crystal & space group & method & magnetic moment [μB per atom] \\
\hline
CoTiSe2 & No. 16 & ML-r²SCAN+rVV10 & 0.001 \\